1. thallium lanthanum neptunium selenide (Tl2LaNpSe4) (P2/m, no. 10): ML-r2SCAN+rVV10 electron effective mass 2.19 electron masses
2. Mn5MgFe4(CO2)2(CO3)12 (P-1, no. 2): ML-r2SCAN+U shear modulus 36.8 GPa
3. amorphous Sb27Ge16Se57: ML-r2SCAN+D3 (remark: a learned potential made the glass) formation energy -0.16 eV/atom
4. Ir4Au3In (P4/mmm): ML-r²SCAN shear modulus 55 GPa
5. Ba5P4 (Pnma): ML-HSE06 estimated band gap 1.57 eV
6. ThFe16H2IrRu (P4/mmm, no. 123): ML-r²SCAN bulk modulus 163 GPa
7. Ba3SrOs2O9 (P-3m1), (10-14) surface: ML-r²SCAN surface energy 1.07 J/m²
8. amorphous B0.7Mg0.3O1.35 gate dielectric on Si3Ge: ML-r2SCAN with hybrid band edges (remark: a learned potential made the glass; this method failed a lab check) electron barrier 3.14 eV
9. Pca21 CoAsS(010) on I4/mcm AgAuF4(100): ML-r2SCAN+rVV10 with HSE06 band edges valence offset (film less substrate) 0.66 eV
10. Ru2GeSi4 (R-3m): ML-r²SCAN shear modulus 48.7 GPa
11. non-crystalline Ge12As23Sb27Te23S15 (at.%): an ML model of a learned potential density 5.15 g/cm³
12. WIr3 (Pm-3m), (111) surface: ML-r²SCAN surface energy 2.70 J/m²
13. rubidium yttrium magnesium fluoride (RbYMgF6) (Pnma, no. 62): ML-PBE0 electronic permittivity 2.01
14. calcium tantalum nitride (CaTaN2) (R-3m, no. 166), Va_N^{0}, in the nitrogen-rich limit: ML-r²SCAN formation energy 3.51 eV
15. Y4CP (P1, no. 1): ML-r2SCAN+rVV10 formation energy -0.79 eV per atom
16. Sn (Fd-3m, no. 227), germanium dissolved at low concentration: ML-r²SCAN heat of solution from its element 0.32 eV